Estimated by a model fitted to DFT

We ran estimated r²SCAN+rVV10 on the interface between Ag(001) and rutile-type GeO2(101) (remark: this method failed a lab check: a work of adhesion's change between two substrates) and found that its work of separation is 1.22 J/m².
We ran estimated r²SCAN+rVV10 on tetragonal KN3(100) with a tetragonal Ti5Si4(100) overlayer (remark: this method failed a lab check: work of separation) and found that its work of separation is 1.09 J/m².
When trigonal Ti2O(10-10) with a hexagonal Y5Ge3(0001) overlayer is calculated with estimated r²SCAN+rVV10, the work of separation is 2.97 J/m².
We ran estimated r²SCAN+rVV10 on cubic HfW2(110) with a cubic HfRu(100) overlayer and found that its work of separation is 5.58 J/m².
We ran estimated r²SCAN+rVV10 on tetragonal NdOBr(001) with a monoclinic Sr2B2O5(001) overlayer and found that its work of separation is 0.34 J/m².
We ran estimated r²SCAN+rVV10 on orthorhombic SrHfO3(010) with a hexagonal Zr5Si3(10-10) overlayer (remark: this method failed a lab check: work of separation) and found that its work of separation is 1.91 J/m².
When orthorhombic Ba2ZnSb2(010) with a fcc Rh(111) overlayer is calculated with estimated r²SCAN+rVV10 (remark: this method failed a lab check: work of separation), the work of separation is 1.89 J/m².
When hexagonal NbN(10-10) with a hexagonal Ho(10-10) overlayer is calculated with estimated r²SCAN+rVV10, the work of separation is 3.47 J/m².
We ran estimated r²SCAN+rVV10 on tetragonal V3B2(100) with a hexagonal Ho(0001) overlayer and found that its work of separation is 3.89 J/m².
When 1:2 ordered perovskite Ba3MgNb2O9(01-11) with a cubic BaSnO3(100) overlayer is calculated with estimated r²SCAN+rVV10, the work of separation is 2.88 J/m².
When rhombohedral RbSmS2(0001) with a hexagonal Co(0001) overlayer is calculated with estimated r²SCAN+rVV10 (remark: this method failed a lab check: work of separation), the work of separation is 0.36 J/m².
We ran estimated r²SCAN+rVV10 on Pmn21 Cu2CdSiS4(110) on Pnma GeSe(100) and found that its work of separation is 0.32 J/m².
When Fddd TiSi2(111) on Pnnm Pd2B(101) is calculated with estimated r²SCAN+rVV10, the work of separation is 2.67 J/m².
When AgMg(110) on TiSi2(111) (C54 structure) is calculated with estimated r²SCAN+rVV10 (remark: this method has passed no lab check, and failed one on pairs that react), the work of separation is 1.61 J/m².
We ran estimated r²SCAN+rVV10 on tetragonal CoSn2(101) with a β-Mo2N(001) overlayer and found that its work of separation is 2.28 J/m².
We ran estimated r²SCAN+rVV10 on orthorhombic ScAlN2(010) [wurtzite (10-10)] with a cubic FeCo(110) overlayer (remark: this method failed a lab check: work of separation) and found that its work of separation is 2.06 J/m².
We ran estimated r²SCAN+rVV10 on rhombohedral Al6Ge5(10-11) with an orthorhombic Pd2B(101) overlayer (remark: this method failed a lab check: work of separation) and found that its work of separation is 2.49 J/m².
When tetragonal NbP(001) with a cubic LaPb3(110) overlayer is calculated with estimated r²SCAN+rVV10, the work of separation is 2.62 J/m².
We ran estimated r²SCAN+rVV10 on Pm-3m HfIr3(100) on I-42m Cu2CdGeTe4(001) (remark: this method failed a lab check: work of separation) and found that its work of separation is 2.85 J/m².
When monoclinic TiO(20-1) with a cubic NiAl(110) overlayer is calculated with estimated r²SCAN+rVV10, the work of separation is 2.43 J/m².
We ran estimated r²SCAN+rVV10 on orthorhombic Ba3P4(110) with a cubic RuAl(100) overlayer (remark: this method failed a lab check: work of separation) and found that its work of separation is 3.56 J/m².
We ran estimated r²SCAN+rVV10 on tetragonal ThOTe(001) with a cubic Nb3Sn(100) overlayer (remark: this method failed a lab check: work of separation) and found that its work of separation is 1.18 J/m².
When fcc Pd(100) with a L10 NbIr(101) overlayer is calculated with estimated r²SCAN+rVV10, the work of separation is 4.45 J/m².
When monoclinic Co2Al9(001) with a cubic ScPt3(100) overlayer is calculated with estimated r²SCAN+rVV10, the work of separation is 4.87 J/m².